{"formula": "La3S4 on a Si(111) substrate", "xc": "ML-r2SCAN", "interface energy [J/m²]": 0.76}
{"formula": "Au3Hf2", "sg": "No. 139", "xc": "ML-r2SCAN", "shear modulus [GPa]": 52}
{"formula": "Mg2Al3Te", "sg": "P-3m1", "case": "(10-10) surface", "xc": "ML-r2SCAN", "work function [eV]": 3.80}
{"formula": "ordered Sc2SbTe0.75Se0.25", "sg": "No. 59", "xc": "ML-r²SCAN+rVV10", "formation energy [eV/atom]": -1.31}
{"formula": "Al3MoHf2(0001) slab", "sg": "No. 194", "xc": "ML-r2SCAN", "work function [eV]": 3.85}
{"formula": "Cs2PbSb2Se6", "sg": "P-3", "xc": "ML-r²SCAN+rVV10", "hole mass [m_e]": 1.67}
{"formula": "TiAl4La4CaO15", "sg": "No. 51", "xc": "ML-r2SCAN", "hole mass [m_e]": 2.06}
{"formula": "Ca6Y4Si3Pb2S20(01-1) slab", "sg": "No. 2", "case": "from the bulk band edges", "xc": "ML-r2SCAN", "ionization energy [eV]": 5.78}
{"formula": "a-Se41Te32Ge21In6", "xc": "ML-r²SCAN with HSE06's shift", "remark": "a learned potential made the glass; this method failed a lab check", "predicted Tauc gap [eV]": 1.00}
{"formula": "Ga2Ir5Si", "sg": "No. 55", "xc": "ML-r²SCAN, from the Fermi surface", "mean plasma frequency [eV]": 2.81}
{"formula": "Cs3Cr2Cl9", "sg": "P63/mmc", "xc": "ML-HSE06", "electronic permittivity": 2.94}
{"formula": "tetragonal SnO2(100)/rhombohedral CuInO2(01-12)", "xc": "ML-r²SCAN+rVV10 with HSE06 band edges", "valence offset (film less substrate) [eV]": -2.29}
{"formula": "ordered Mg0.25Cd0.75Se", "sg": "No. 215", "xc": "ML-r2SCAN", "electronic permittivity by r2SCAN": 5.73}
{"formula": "Sr3Te2Cl2", "sg": "No. 15", "xc": "ML-r²SCAN+rVV10", "formation energy [eV/atom]": -2.37}
{"formula": "ZnCrP2O5S2", "sg": "C2", "xc": "ML-r2SCAN", "predicted band gap [eV]": 1.68}
{"formula": "CrHfB2(111) slab", "sg": "No. 38", "xc": "ML-r2SCAN", "adsorption energy of H2O by r2SCAN [eV]": -1.07}
{"formula": "Os2Bi2O7(100) slab", "sg": "No. 227", "xc": "ML-RPBE", "adsorption energy of N by RPBE [eV]": 1.34}
{"formula": "bilayer NbReTe4", "xc": "ML-r²SCAN+rVV10", "remark": "this method failed a lab check", "work of separation [J/m²]": 0.347}
{"formula": "amorphous Sc2Hf2O7 on Si", "xc": "ML-r²SCAN with hybrid band edges", "remark": "a learned potential made the glass; this method failed a lab check", "electron barrier [eV]": 1.51}
{"formula": "Ba2CuZr", "sg": "No. 69", "xc": "ML-r2SCAN", "phonon-limited resistivity at 300 K [μΩ cm]": 99}
{"formula": "K4Rb2Ce2Cd3Cl20", "sg": "Pn-3m", "xc": "ML-r²SCAN+rVV10", "hole mass [m_e]": 2.71}
{"formula": "film of tetragonal NbAs(101) on tetragonal SrF2(101), fit 2", "xc": "ML-r²SCAN+rVV10 with HSE06 band edges", "remark": "this method failed a lab check", "electron barrier [eV]": 2.42}
{"formula": "CuSrBaO3", "sg": "No. 44", "case": "interstitial O (O_i) diffusion, ion charge: -2, path: the easiest", "xc": "ML-r²SCAN on a learned potential's paths", "migration barrier [eV]": 1.27}
{"formula": "Er", "sg": "Im-3m", "case": "dilute Ta solute", "xc": "ML-r2SCAN", "heat of solution from its element [eV]": 1.31}
{"formula": "Sc5Te", "sg": "No. 8", "xc": "ML-r2SCAN", "bulk modulus [GPa]": 62}
{"formula": "Sm3Na14Fr3P2O18", "sg": "No. 119", "xc": "ML-r2SCAN", "mean electron effective mass [m_e]": 0.47}
{"formula": "bct indium", "case": "dilute Ru solute", "xc": "ML-r2SCAN", "heat of solution from its element [eV]": 1.27}
{"formula": "MgLi2Si", "sg": "No. 215", "case": "point defect B_Si", "xc": "ML-HSE06", "remark": "further charges may be stable", "transition level above valence band (0/-1) [eV]": 0.00}
{"formula": "InSnBSe5", "sg": "P3", "case": "(01-12) surface", "xc": "an ML model of the study of adsorption in HSE06+D4 (starting from r²SCAN's structures)", "adsorption energy of C by HSE06+D4 [eV]": 4.12}
{"formula": "BaBi3O4SeI", "sg": "Pm", "case": "(010) surface, from the bulk band edges", "xc": "ML-HSE06", "ionization energy [eV]": 5.71}
{"formula": "2L-TaReTe4", "xc": "ML-r²SCAN+rVV10", "remark": "this method failed a lab check", "work of separation [J/m²]": 0.347}
{"formula": "Ag2Mg2Ga", "sg": "No. 65", "xc": "ML-r2SCAN", "predicted band gap [eV]": 0.00}